Estimates, from a fitted model

# ML-estimated highest phonon frequency ω_max [wavenumbers]
TiGe3, 290
KSbH6, 1900
Li9Y3P8O29, 1100
NdRb6C5O7, 1700
Dy3GaCoSe7, 270
CsIn0.95Al0.05O2, 650
Sr7SiN6, 870
ZrNa2S3, 330